These calculated values have been blurred a little, so none is exact

Calculations on N on O's site next to a vacancy of Ga in InGaZnO4 (P2/m) (an ordered alloy) with approximate DFT-HSE06 (remark: the host may rearrange around N_O–v_Ga(0)) yield a (0/3−) thermodynamic transition level below the conduction band edge of -0.08 eV.